Calculated results with some random noise added

α-Al2O3 in R-3c, C on Al's site next to Hf on Al's site / approximate HSE06 (remark: C_Al–Hf_Al(-2) has rearranged away from the named sites; C_Al–Hf_Al(-3) has rearranged away from the named sites; the host may rearrange around C_Al–Hf_Al(-3)) / transition level above valence band (-2/-3): 5.65 eV
ordered Hf0.5Zr0.5O2 in Pc, monoclinic, Si-for-Hf substitution next to a La-for-Zr substitution, atomically ordered alloy / approximate HSE06 (remark: the host may rearrange around La_Zr–Si_Hf(+1); the host may rearrange around La_Zr–Si_Hf(+2)) / transition level above valence band (+2/+1): 0.01 eV
monoclinic HfO2 in P21/c, Nb on Hf's site next to Sr on Hf's site / approximate HSE06 / transition level above valence band (-1/-2): 4.13 eV
wurtzite aluminium nitride in P6_3mc, hexagonal, H at an interstitial site next to a Ti-for-Al substitution / approximate HSE06 / transition level above valence band (+2/0): 1.96 eV
β-trisilicon tetranitride, N vacancy next to a Hf-for-Si substitution / approximate HSE06 / transition level above valence band (-1/-2): 5.33 eV
hexagonal lanthanum sesquioxide, Sr-for-La substitution next to a Sr-for-La substitution / approximate HSE06 (remark: the host may rearrange around Sr_La–Sr_La(0)) / transition level above valence band (0/-2): 1.19 eV
4H-carborundum, Sc-for-Si substitution next to a Mg-for-Si substitution / approximate HSE06 / transition level above valence band (+1/0): 0.21 eV